Al₂BaGeO₆ (space group R3̄); ML-r2SCAN; mean sound velocity v_m: 3.9 km/s
nickel(II) metaphosphate (NiP₂O₆) (space group C2/c); ML-r2SCAN+U; mean sound velocity v_m: 4.4 km/s
ordered Cd₀.₅Zn₀.₅Sb (011) surface (space group P2₁2₁2₁), from the bulk band edges; ML-HSE06; electron affinity (EA): 4.0 eV
LaSeVO (space group P4/nmm); ML-r2SCAN; stiffness coefficient c66: 62 GPa
GeIr₂Ni₄Bi₄ (space group I4̄2m); ML-r2SCAN; volume per atom: 19 Å³ per atom
Mg₄SiS₆ (space group C2); ML-r2SCAN; stiffness coefficient c33: 75 GPa
Ta2VSe2S4 (space group R3m); ML-r2SCAN+rVV10; incompressibility K: 36 GPa
α-Ga(111)/tetragonal Ba₃In₂O₆(001) interface; ML-r2SCAN+rVV10 with HSE06 band edges (remark: this method failed a lab check); E_F − E_v at the interface: 2.5 eV
Cmc21 BaMgF4(010) on P4/ncc Ba3SiO5(110); ML-r2SCAN+rVV10 with HSE06 band edges; CBO (BaMgF₄ relative to Ba₃SiO₅): -0.3 eV
C₄H₃AgN₂O (space group P2₁/c), at 300 kelvin; ML-r2SCAN+rVV10; phonon thermal conductivity: 1.5 W m⁻¹ K⁻¹
GaZr₄C₂P (space group Cm); ML-r2SCAN; lowest plasmon frequency: 18 eV
Ir3Si5 (space group P21/c), interstitial H, in the growth that favours it most; ML-r2SCAN with HSE06 band edges (remark: further charges may be stable); formation energy at the VBM for charge state +1: 0.7 eV
Ca3CdSe4 (space group R-3m); ML-r2SCAN+rVV10; E_coh: 4.2 eV per atom
YMg₂Rb₂Cl₇ (space group I4/mmm); ML-r2SCAN+rVV10; in-plane electron effective mass m*_ab: 0.9 m₀
MgCaC (space group P2₁/m); ML-r2SCAN; calculated density: 2.0 g/cm3
OsVAs (311) surface (space group F4̄3m), from the bulk band edges; ML-HSE06; electron affinity (EA): 3.6 eV